{"compound": "Cd3P2", "space_group": "P42/nmc", "system": "O on P's site", "method": "ML-r²SCAN with HSE06 band edges", "remark": "further charges may be stable", "(+/0) thermodynamic transition level above the valence band edge [eV]": 0.8}
{"compound": "Li3Lu5Ag2F20", "space_group": "I41/amd", "system": "Lu on Li's site", "method": "ML-HSE06", "remark": "further charges may be stable", "(+/0) thermodynamic transition level above the valence band edge [eV]": 4.3}
{"compound": "monoclinic Se18H6F6N2O4", "space_group": "No. 14", "system": "Va_N", "method": "ML-r²SCAN+rVV10 with HSE06 band edges", "remark": "further charges may be stable", "(+/0) thermodynamic transition level above the valence band edge [eV]": 0.7}
{"compound": "MgB12H12", "space_group": "Cc", "system": "interstitial Mg", "method": "ML-r²SCAN with HSE06 band edges", "remark": "further charges may be stable", "(+/0) thermodynamic transition level above the valence band edge [eV]": 4.3}
{"compound": "Li2Nb4O11", "space_group": "C2/m", "system": "Mg on Li's site", "method": "ML-r²SCAN with HSE06 band edges", "remark": "further charges may be stable", "(+/0) thermodynamic transition level above the valence band edge [eV]": 4.0}
{"compound": "quartz-type aluminum arsenate", "system": "Cl_O", "method": "ML-HSE06", "remark": "further charges may be stable", "(+/0) thermodynamic transition level above the valence band edge [eV]": 4.0}
{"compound": "Sc4SeO5", "space_group": "C2/m", "system": "Se vacancy", "method": "ML-HSE06", "remark": "further charges may be stable", "(+/0) thermodynamic transition level above the valence band edge [eV]": 1.8}
{"compound": "orthorhombic silicon (Si)", "space_group": "No. 52", "system": "Si_i", "method": "ML-HSE06", "remark": "further charges may be stable", "(+/0) thermodynamic transition level above the valence band edge [eV]": 0.6}
{"compound": "monoclinic BaSrLuBiO6", "space_group": "No. 7", "system": "Br_O", "method": "ML-HSE06", "remark": "further charges may be stable", "(+/0) thermodynamic transition level above the valence band edge [eV]": 2.9}
{"compound": "orthorhombic stannous fluoride (SnF2)", "space_group": "No. 62", "system": "Va_F", "method": "ML-HSE06", "remark": "further charges may be stable", "(+/0) thermodynamic transition level above the valence band edge [eV]": 2.9}
{"compound": "triclinic (NO)(IF5)(NO3)", "space_group": "No. 2", "system": "Va_N", "method": "ML-DD-RSH-CAM", "remark": "further charges may be stable", "(+/0) thermodynamic transition level above the valence band edge [eV]": 2.7}
{"compound": "Na3Tm2InSe6", "space_group": "C2/m", "system": "Mg on Na's site", "method": "ML-r²SCAN+rVV10 with HSE06 band edges", "remark": "further charges may be stable; 4f levels left out", "(+/0) thermodynamic transition level above the valence band edge [eV]": 2.1}